Estimated by a model fitted to DFT

crystal	theory	remark	work of separation [J/m²]
FeRh(100) with a Cr$_{5}$B$_{3}$(112) overlayer	estimated r2SCAN+rVV10	-	5.37
MnIr(112) with a ZrTe(10-10) overlayer	estimated r2SCAN+rVV10	-	1.89
Mg$_{2}$SiO$_{4}$(100) with a TaB(001) overlayer	estimated r2SCAN+rVV10	this method failed a lab check: work of separation	1.71
Sb$_{2}$AsS$_{2}$(20-1) with a TiB$_{2}$(0001) overlayer	estimated r2SCAN+rVV10	this method failed a lab check: work of separation	3.56
ZnSnAs$_{2}$(110) with a PtGe$_{2}$(110) overlayer	estimated r2SCAN+rVV10	this method failed a lab check: work of separation	0.92
KTbS$_{2}$(0001) with a Cu$_{3}$Al(021) overlayer	estimated r2SCAN+rVV10	this method failed a lab check: work of separation	0.4
TiSi$_{2}$(010) (Fddd) with a TaIr$_{3}$(111) overlayer	estimated r2SCAN+rVV10	-	4.55
R-3m Bi(0001) on Pm-3m ThRh3(111)	estimated r2SCAN+rVV10	-	2.15
ScPdSb(100) with a hexagonal NbN(10-10) overlayer	estimated r2SCAN+rVV10	this method failed a lab check: work of separation	1.52
Ba$_{2}$ZrS$_{4}$(101) with a Be(10-10) overlayer	estimated r2SCAN+rVV10	this method failed a lab check: work of separation	0.91
YGa$_{2}$(10-11) with a Ru$_{5}$Si$_{3}$(110) overlayer	estimated r2SCAN+rVV10	-	3.52
NdAlO$_{3}$(10-14) with a Ti$_{2}$AlC(0001) overlayer	estimated r2SCAN+rVV10	this method failed a lab check: work of separation	2.68
V(110) on Y2SiO5(001) (X2 oxyorthosilicate structure)	estimated r2SCAN+rVV10	this method failed a lab check: a work of adhesion's change between two substrates	1.54
P3121 IrGe4(0001) on Fd-3m TiW(100) [bcc (100)]	estimated r2SCAN+rVV10	-	4.27
V$_{2}$C(110)–Au(001) interface	estimated r2SCAN+rVV10	this method has passed no lab check, and failed one on pairs that react	3.45
NiSb(10-10) with a TmAu(100) overlayer	estimated r2SCAN+rVV10	-	2.44
InI(010) with a TbZn(100) overlayer	estimated r2SCAN+rVV10	this method failed a lab check: work of separation	1.82
C2/m NbSb2(001) on Fm-3m YB12(100)	estimated r2SCAN+rVV10	-	3.5
InGaAs$_{2}$(001) [zincblende (100)] with a CsGeI$_{3}$(11-20) overlayer	estimated r2SCAN+rVV10	-	0.34
Pm-3m BaZrO3(100) on Fm-3m PbS(100)	estimated r2SCAN+rVV10	-	1.28
Zr(0001) with a Bi(01-12) overlayer	estimated r2SCAN+rVV10	-	2.68
Mg$_{2}$GeO$_{4}$(111) with a Sn(101) overlayer	estimated r2SCAN+rVV10	this method failed a lab check: work of separation	1.59
Si(100) with a SnS$_{2}$(0001) overlayer	estimated r2SCAN+rVV10	-	2.23
Pd$_{5}$B$_{2}$(201) with a RuB$_{2}$(100) overlayer	estimated r2SCAN+rVV10	-	3.6
TiW(100) [bcc (100)] with a BaNbO$_{3}$(100) overlayer	estimated r2SCAN+rVV10	-	2.88
Ti$_{8}$C$_{5}$(01-15) with a HfRu(100) overlayer	estimated r2SCAN+rVV10	-	4.89
Fm-3m K2SnCl6(110) on P41212 SiO2(100)	estimated r2SCAN+rVV10	-	1.19
Sb$_{2}$Te(0001) with a Pb(111) overlayer	estimated r2SCAN+rVV10	-	0.55
Ca$_{3}$AsN(100) with an Al(110) overlayer	estimated r2SCAN+rVV10	this method failed a lab check: work of separation	1.66
AlInAs$_{2}$(001) [zincblende (100)] with a CdSnAs$_{2}$(100) overlayer	estimated r2SCAN+rVV10	-	0.56
GaSb(110) with an YZn(110) overlayer	estimated r2SCAN+rVV10	this method failed a lab check: work of separation	1.89
K$_{2}$MgH$_{4}$(001) with an Yb(100) overlayer	estimated r2SCAN+rVV10	this method failed a lab check: work of separation	0.45